Machine-learning estimates, not calculations

According to ML-estimated HSE06, one Nb atom in place of a host Al atom and the C-on-O substitution side by side in α-Al2O3 (space group R-3c) has a binding energy associated with C_O(+2) + Nb_Al(+2) → C_O–Nb_Al(+4) of -0.59 eV. According to ML-estimated HSE06, a complex of an Ag_Zn substitution and interstitial Ni in wurtzite ZnO has a defect-pair binding energy for Ag_Zn(-1) + Ni_i(+1) → Ag_Zn–Ni_i(0) of 1.04 eV. At the ML-estimated r2SCAN level, interstitially diffusing Cr, q = 0 in Si (diamond-cubic) shows an activation energy for migration of 0.98 eV. According to ML-HSE06, Te at a site normally held by As adjacent to one Ba atom in place of a host Al atom in zinc-blende AlAs (remark: shallow levels aren't counted) has a +2/+1 thermodynamic level (from VBM) of 0.16 eV.